Task: estimate the ML-r²SCAN result for Ti₅Nb₅As₆ (titanium niobium arsenide) (I4̄m2).
Answer: estimated band gap 0.00 eV

Q: What does ML-r²SCAN give for the La-Y-Sc compound LaY₁₅Sc₄ (P4/mmm)?
A: The estimated band gap is 0.00 eV.

Task: estimate the ML-r²SCAN result for Li3SbO4 (I-43m).
Answer: optical dielectric constant calculated with r2SCAN 3.31

Task: estimate the ML-r2SCAN+rVV10 result for the Ag₂BaS₂(0001) [P3̄m1]/YNiSb(100) [F4̄3m] interface (remark: this method failed a lab check).
Answer: work per unit area to separate the interface into two free surfaces 1.64 J m-2

Task: estimate the ML-r²SCAN result for W with Ba in solid solution (700 K).
Answer: grain boundary segregation free energy -3.07 eV

Task: estimate the ML-HSE result for cobalt incorporated on the zinc sublattice in Cu₂ZnSiTe₄ (I4̄2m) (remark: further charges may be stable).
Answer: (-1/0) acceptor level above the valence band 0.84 eV

Task: estimate the ML-HSE06 + spin-orbit coupling result for an In₀.₁₂₅Ga₀.₈₇₅As₀.₄₃₇₅Sb₀.₅₆₂₅/Al₀.₁₈₇₅Ga₀.₈₁₂₅As heterostructure, strained to Si₀.₂₅Ge₀.₇₅ (110) (remark: this method failed a lab check).
Answer: valence band discontinuity ΔEv (positive if higher in In₀.₁₂₅Ga₀.₈₇₅As₀.₄₃₇₅Sb₀.₅₆₂₅) 0.95 eV

Task: estimate the ML-r²SCAN result for RaBe(PO₄)F (Cc) (for T = 300 K).
Answer: kL (no isotope scattering) 2.03 W/(m K)

Task: estimate the ML model of a learned potential result for amorphous As23Se53S24.
Answer: specific mass 3.69 g/cm³

Task: estimate the ML-HSE result for Si₀.₈₃Y₀.₁₂Al₀.₀₅O₁.₉₁₅ glass (remark: a learned potential made the glass).
Answer: estimated electronic gap counting tail states 6.05 eV

Task: estimate the ML-HSE06 + spin-orbit coupling result for a Si₀.₁₂₅Ge₀.₇₅Sn₀.₁₂₅/Si₀.₅₉₃₇₅Ge₀.₄₀₆₂₅ heterostructure, strained to GaAs (001) (remark: this method failed a lab check).
Answer: valence band discontinuity ΔEv (positive if higher in Si₀.₁₂₅Ge₀.₇₅Sn₀.₁₂₅) 0.55 eV

Q: What does ML-r2SCAN+rVV10 with HSE06 band edges give for platinum disulfide monolayer contacted by gold(111) (remark: this method failed a lab check)?
A: The n-SBH is 0.85 eV.

Q: What does ML-r2SCAN+rVV10 give for the (021̄) surface of Hf-Th-Co-Pt compound Hf₇ThCoPt₇ (P1)?
A: The WF is 3.96 eV.

Q: What does ML-r²SCAN give for Y2Zn3As2N2 (P21)?
A: The estimated band gap is 1.09 eV.

Task: estimate the ML-r2SCAN+rVV10 result for ordered GeI₁.₅Cl₀.₅ (Pmm2).
Answer: electron band mass 0.36 m₀

Q: What does ML-r2SCAN+rVV10 with HSE06 band edges give for lead(001) deposited on yttrium fluoride (111)?
A: The n-SBH is 4.05 eV.

Q: What does ML-r²SCAN give for a neutral missing nickel atom in Nb-Ni-Ga compound Nb₄NiGa (P4/mcc) (Ni-rich limit)?
A: The defect formation energy is 2.64 eV.

Q: What does ML-r²SCAN give for ordered LaTa₁.₅Nb₁.₅S₉ (Imm2)?
A: The effective mass of a hole (m*h) is 2.71 m₀.

Q: What does ML-r²SCAN give for RbAgCr2O7 (Pnma)?
A: The electron band mass is 7.0 m₀.

Q: What does ML-r2SCAN+rVV10 give for C25H34O3 (P1)?
A: The effective mass of a hole (m*h) is 15.0 m₀.

Task: estimate the ML-HSE result for holmium incorporated on the copper sublattice in CuCoSiS₄ (Imma) (remark: further charges may be stable; 4f levels left out).
Answer: (-1/0) acceptor level above the valence band 1.59 eV

Q: What does ML-r2SCAN+rVV10 give for P4/mbm Mo3B2(201) on P42/mbc PdSe(001) (remark: this method failed a lab check)?
A: The work per unit area to separate the interface into two free surfaces is 2.61 J m-2.

Q: What does ML-r2SCAN with HSE06 band edges give for WB on GaAs(001) (remark: this method failed a lab check)?
A: The n-SBH is 0.68 eV.

Task: estimate the ML-r2SCAN+rVV10 result for AgCuCdSiS₄ (Pc).
Answer: shear modulus μ 22.0 GPa

Q: What does ML-HSE give for calcium perrhenate (C2/m)?
A: The estimated band gap is 5.35 eV.

Task: estimate the ML-HSE06 + spin-orbit coupling result for an In₀.₁₂₅Al₀.₈₇₅As/GaAs₀.₈₇₅Sb₀.₁₂₅ heterostructure, strained to InP (001) (remark: this method failed a lab check).
Answer: conduction band discontinuity ΔEc (positive if higher in GaAs₀.₈₇₅Sb₀.₁₂₅) -0.50 eV

Q: What does ML-r²SCAN give for gallium nitride (0001) contacted by HfGe?
A: The interface energy is 0.42 J m-2.

Task: estimate the ML-r2SCAN+D4 result for WSO₆ (P1̄).
Answer: estimated band gap 2.48 eV

Task: estimate the ML-r2SCAN+D3 result for As₃₀Sb₃₀Si₆Te₃₄ glass (remark: a learned potential made the glass).
Answer: energy of formation 0.06 eV per atom

Q: What does ML-r2SCAN+rVV10 give for P-4m2 InGaSb2(001) [zincblende (100)] on I23 Bi12GeO20(100), fit 2 (remark: this method failed a lab check)?
A: The work per unit area to separate the interface into two free surfaces is 0.76 J m-2.

Q: What does ML-r²SCAN give for LiTaNb₂O₅F₆(011) surface (P2₁/m)?
A: The ionisation energy is 8.67 eV.

Task: estimate the ML-r2SCAN+rVV10 result for the (001) surface of PtGa2Te4 (P21/m).
Answer: surface energy per unit area 0.17 J m-2